According to ML-DFT (r2SCAN), ScZn deposited on Ge(110) has an interface energy of -0.7 J/m².
According to ML-DFT (r2SCAN), TaPt<sub>2</sub> deposited on AlGaN<sub>2</sub>(000-1) has an interface energy of 2.2 J/m².
According to ML-DFT (r2SCAN), TaMoN deposited on Si(111) has an interface energy of 0.4 J/m².
At the ML-DFT (r2SCAN) level, TiSi on H-terminated diamond(001) shows an interface energy of 2.1 J/m².
At the ML-DFT (r2SCAN) level, HfSi2 on AlGaN2(10-10) shows an interface energy of 0.7 J/m².
At the ML-DFT (r2SCAN) level, Nb3Ga2 on GaN(000-1) shows an interface energy of 1.7 J/m².
At the ML-DFT (r2SCAN) level, Re<sub>3</sub>B deposited on Ga<sub>2</sub>AsP(001) shows an interface energy of 1.8 J/m².
According to ML-DFT (r2SCAN), Gd5Si3 on InGaAs2(001) has an interface energy of -1.3 J/m².
According to ML-DFT (r2SCAN), NiBi<sub>2</sub> deposited on InP(100) has an interface energy of 0.5 J/m².
At the ML-DFT (r2SCAN) level, Y<sub>5</sub>Ge<sub>3</sub> deposited on Ga<sub>2</sub>AsP(110) shows an interface energy of -0.8 J/m².
According to ML-DFT (r2SCAN), BaSi on SiGe(001) has an interface energy of 0.2 J/m².
At the ML-DFT (r2SCAN) level, ScNi<sub>2</sub>Ga deposited on AlAs(001) shows an interface energy of 0.2 J/m².
At the ML-DFT (r2SCAN) level, ZrOs deposited on CdTe(110) shows an interface energy of 0.7 J/m².
At the ML-DFT (r2SCAN) level, RhPb<sub>2</sub> deposited on CdS(000-1) shows an interface energy of 0.3 J/m².
At the ML-DFT (r2SCAN) level, Ti<sub>2</sub>In<sub>5</sub> deposited on CdTe(001) shows an interface energy of 0.6 J/m².
According to ML-DFT (r2SCAN), Y<sub>5</sub>Sn<sub>3</sub> deposited on InAs(100) has an interface energy of -1.1 J/m².
At the ML-DFT (r2SCAN) level, IrO<sub>2</sub> deposited on BeTe(001) shows an interface energy of -3.6 J/m².
At the ML-DFT (r2SCAN) level, ScAu on InAs(110) shows an interface energy of -0.2 J/m².
At the ML-DFT (r2SCAN) level, Ti<sub>3</sub>Pd<sub>5</sub> deposited on Ga<sub>2</sub>AsP(110) shows an interface energy of 0.3 J/m².
At the ML-DFT (r2SCAN) level, Ca<sub>2</sub>N deposited on Si(110), with Pt segregated at the interface shows an interface energy of -0.4 J/m².
According to ML-DFT (r2SCAN), RhIn deposited on CdSe(10-10) has an interface energy of 0.7 J/m².
According to ML-DFT (r2SCAN), Tl on Ga2AsSb(001) has an interface energy of 0.5 J/m².
According to ML-DFT (r2SCAN), Na on c-BN(001) has an interface energy of 4.2 J/m².
At the ML-DFT (r2SCAN) level, ZrB12 on AlGaAs2(001) shows an interface energy of 1.5 J/m².